Estimated by a model fitted to DFT

## 3C-SiC, gallium–zinc complex (Ga_C–Zn_C)
surrogate DFT-HSE06 results
binding energy (positive if they attract) (Ga_C(0) + Zn_C(-1) → Ga_C–Zn_C(-1)): 0.91 eV

## ZB InP, tin–cobalt complex (Sn_In–Coᵢ)
ML-DFT-HSE06 results
binding energy (positive if they attract) (Sn_In(+1) + Co_i(+1) + e⁻ → Sn_In–Co_i(+1)): -0.31 eV

## monoclinic HfO2 (P21/c), As on Hf's site next to Ca on Hf's site
ML-estimated DFT-HSE06 results
binding energy (positive if they attract) (As_Hf(-3) + Ca_Hf(-2) → As_Hf–Ca_Hf(-5)): -0.94 eV

## diamond cubic Si (Fd3̄m), gallium–chlorine complex (Ga_Si–Clᵢ)
ML-DFT-HSE06 results
binding energy (positive if they attract) (Fermi level at mid-gap): 0.76 eV

## diamond-cubic Ge (Fd-3m), S on Ge's site next to interstitial O
estimated DFT-HSE06 results
binding energy (positive if they attract) (Fermi level at the conduction band's bottom): 0.62 eV

## wurtzite GaN, germanium–niobium complex (Ge_Ga–Nb_Ga)
estimated DFT-HSE06 results
binding energy (positive if they attract) (Ge_Ga(+1) + Nb_Ga(+2) → Ge_Ga–Nb_Ga(+3)): -0.88 eV

## theta-Al2O3 (C2/m), N on O's site next to W on Al's site
ML-DFT-HSE06 results
binding energy (positive if they attract) (between neutral defects): 3.36 eV

## beta-Ga₂O₃ (C2/m), molybdenum–vacancy complex (Mo_Ga–V_O)
ML-estimated DFT-HSE06 results
binding energy (positive if they attract) (Mo_Ga(+2) + v_O(+2) → Mo_Ga–v_O(+4)): -1.22 eV